Output of a DFT surrogate (not simulated directly)

ML-r2SCAN+rVV10 with HSE06 band edges gives Cl on Se's site in Ba3InSe4Cl (I4/mcm) (in the growth that favours it most) (remark: further charges may be stable) a defect formation energy at the valence band maximum (q = -1) of 3.75 eV. ML-r2SCAN with HSE06 band edges gives Li on Cd's site in ZnCd2Ag6S6 (P-1) (in the growth that favours it most) (remark: further charges may be stable) a defect formation energy at the valence band maximum (q = -1) of 0.77 eV.